According to ML-r2SCAN+rVV10, Ca5MgTe6 in C2/m (at 300 K) has a lattice thermal conductivity κ_pure of isotopically pure material of 4.6 W/m-K. According to ML-r2SCAN+rVV10, Cd2OS in P-4m2 (at 300 K) has a lattice thermal conductivity κ_pure of isotopically pure material of 6.1 W/m-K.